Estimates from a network trained on simulations for possibly hypothetical materials (not first-principles results):

We ran an ML model of the study of a defect (r2SCAN, against HSE06's band edges) on interstitial Cs in Ba$_2$ZnO$_3$ [No. 15] (remark: further charges may be stable) and found that its defect formation energy at mid-gap under the most favorable growth conditions is 3.72 eV.
We ran an ML model of the study of a defect (r2SCAN, against HSE06's band edges, with one trapped carrier's self-interaction removed) on K on Ca's site in Ca6ZrO8 [Fm-3m] (remark: further charges may be stable) and found that its defect formation energy at mid-gap under the most favorable growth conditions is 0.11 eV.
We ran ML-r2SCAN with HSE06 band edges on Eu on the La site in BaLa$_2$O$_4$ [No. 227] (under the most favorable growth conditions for the defect) (remark: further charges may be stable) and found that its midgap formation energy is 0.28 eV.
When C on the O site in Pb$_2$Ti$_3$O$_8$ [No. 12] (under the most favorable growth conditions for the defect) is calculated with ML-r2SCAN+rVV10 with HSE06 band edges (remark: further charges may be stable), the midgap formation energy is 3.76 eV.
When interstitial Ag in magnesium telluride [No. 194] (under the most favorable growth conditions for the defect) is calculated with ML-r2SCAN+rVV10 with HSE06 band edges (remark: further charges may be stable), the midgap formation energy is 0.88 eV.
When Ru on the Zr site in RhZr$_{24}$O$_{47}$ [No. 1] (under the most favorable growth conditions for the defect) is calculated with ML-r2SCAN with HSE06 band edges (remark: further charges may be stable), the midgap formation energy is 1.63 eV.
We ran ML-r2SCAN with HSE06 band edges on interstitial Cs in CsCdP3O9 [Pnma] (in the growth that favours it most) (remark: further charges may be stable) and found that its midgap formation energy is 0.92 eV.
When interstitial H in SbNbO$_4$ [No. 29] (under the most favorable growth conditions for the defect) is calculated with ML-r2SCAN with HSE06 band edges (remark: further charges may be stable), the midgap formation energy is 0.31 eV.
When interstitial H in BeGeP$_2$ [No. 33] is calculated with an ML model of the study of a defect (r2SCAN, against HSE06's band edges) (remark: further charges may be stable), the defect formation energy at mid-gap under the most favorable growth conditions is 1.99 eV.
When interstitial H in Sr4SnSe2S3 [R-3m] is calculated with an ML model of the study of a defect (r2SCAN, against HSE06's band edges) (remark: further charges may be stable), the defect formation energy at mid-gap under the most favorable growth conditions is 1.65 eV.
We ran ML-r2SCAN with HSE06 band edges on a Ba-on-Ni antisite defect in Ba$_2$NiO$_3$ [No. 164] (under the most favorable growth conditions for the defect) (remark: further charges may be stable) and found that its midgap formation energy is 2.64 eV.
When a vacancy on the Se sublattice in ZnGa$_4$Se$_5$ [No. 164] (under the most favorable growth conditions for the defect) is calculated with ML-r2SCAN+rVV10 with HSE06 band edges (remark: further charges may be stable), the midgap formation energy is 1.65 eV.
When Li on the Zn site in Hg$_2$ZnS$_3$ [No. 44] (under the most favorable growth conditions for the defect) is calculated with ML-r2SCAN+rVV10 with HSE06 band edges (remark: further charges may be stable), the midgap formation energy is 0.27 eV.
We ran ML-r2SCAN with HSE06 band edges on a vacancy on the Al sublattice in ZnAlSbTe [No. 160] (under the most favorable growth conditions for the defect) (remark: further charges may be stable) and found that its midgap formation energy is 1.90 eV.
When Si on Be's site in Ca9Be9Si3RuN17 [I41/a] (in the growth that favours it most) is calculated with ML-r2SCAN with HSE06 band edges (remark: further charges may be stable), the midgap formation energy is 1.35 eV.
When Si on the B site in BIBO [No. 14] (under the most favorable growth conditions for the defect) is calculated with ML-r2SCAN with HSE06 band edges (remark: further charges may be stable), the midgap formation energy is 0.59 eV.
We ran ML-r2SCAN+rVV10 with HSE06 band edges on a S-on-Sb antisite defect in InSbS$_3$ [No. 36] (under the most favorable growth conditions for the defect) (remark: further charges may be stable) and found that its midgap formation energy is 1.07 eV.
When N on the O site in LaV$_3$O$_9$ [No. 11] is calculated with an ML model of the study of a defect (r2SCAN, against HSE06's band edges) (remark: further charges may be stable), the defect formation energy at mid-gap under the most favorable growth conditions is 4.24 eV.
We ran ML-r2SCAN+rVV10 with HSE06 band edges on Zn vacancy in Zn2InPS2 [P1] (in the growth that favours it most) (remark: further charges may be stable) and found that its midgap formation energy is 1.71 eV.
When Li on the Mg site in alpha-anhydrous magnesium sulfate (under the most favorable growth conditions for the defect) is calculated with ML-r2SCAN with HSE06 band edges (remark: further charges may be stable), the midgap formation energy is -0.98 eV.
We ran an ML model of the study of a defect (r2SCAN, against HSE06's band edges, with one trapped carrier's self-interaction removed) on Ir on the vanadium site in TiV$_2$O$_7$ [No. 205] (remark: further charges may be stable) and found that its defect formation energy at mid-gap under the most favorable growth conditions is 1.76 eV.
When O on the As site in VRuAs [No. 216] (under the most favorable growth conditions for the defect) is calculated with ML-r2SCAN with HSE06 band edges (remark: further charges may be stable), the midgap formation energy is 5.45 eV.
When interstitial H in AgCuHgSnTe$_4$ [No. 82] is calculated with an ML model of the study of a defect (r2SCAN, against HSE06's band edges) (remark: further charges may be stable), the defect formation energy at mid-gap under the most favorable growth conditions is 1.42 eV.
We ran ML-r2SCAN with HSE06 band edges on Ag on the As site in boron subarsenide (B$_6$As) (under the most favorable growth conditions for the defect) (remark: further charges may be stable) and found that its midgap formation energy is 3.62 eV.
We ran ML-r2SCAN with HSE06 band edges on a Mg-on-W antisite defect in double perovskite strontium magnesium tungstate [No. 87] (under the most favorable growth conditions for the defect) (remark: further charges may be stable) and found that its midgap formation energy is 3.35 eV.
We ran an ML model of the study of a defect (r2SCAN, against HSE06's band edges) on Ni on the Ag site in NaAgF$_2$ [No. 166] (remark: further charges may be stable) and found that its defect formation energy at mid-gap under the most favorable growth conditions is 1.08 eV.
We ran ML-r2SCAN+rVV10 with HSE06 band edges on Ge vacancy in AlGeSe3 [P-31m] (in the growth that favours it most) (remark: further charges may be stable) and found that its midgap formation energy is 1.71 eV.
We ran ML-r2SCAN with HSE06 band edges on a vacancy on the Ca sublattice in Ca$_5$Ga$_2$P$_6$ [No. 55] (under the most favorable growth conditions for the defect) (remark: further charges may be stable) and found that its midgap formation energy is 1.62 eV.
We ran ML-r2SCAN with HSE06 band edges on a vacancy on the S sublattice in NaLiS [No. 189] (under the most favorable growth conditions for the defect) (remark: further charges may be stable) and found that its midgap formation energy is 0.30 eV.
We ran ML-r2SCAN+rVV10 with HSE06 band edges on a vacancy on the S sublattice in YPSe$_3$S [No. 2] (under the most favorable growth conditions for the defect) (remark: further charges may be stable) and found that its midgap formation energy is 1.15 eV.
When F on the O site in LaBiCu$_2$O$_2$Se$_2$ [No. 99] (under the most favorable growth conditions for the defect) is calculated with ML-r2SCAN with HSE06 band edges (remark: further charges may be stable), the midgap formation energy is 0.79 eV.
When F on the Se site in CuGaSeS [No. 24] is calculated with an ML model of the study of a defect (r2SCAN, against HSE06's band edges) (remark: further charges may be stable), the defect formation energy at mid-gap under the most favorable growth conditions is 1.54 eV.